rhombohedral Mg5Ta3Nb4N15 (R-3); ML-r2SCAN; B0: 201 GPa
In0.375Al0.5625Ga0.0625As/AlAs heterojunction, strained to InP (001); ML-HSE06+SOC (remark: this method failed a lab check); conduction band discontinuity ΔEc (positive if higher in AlAs): 0.02 eV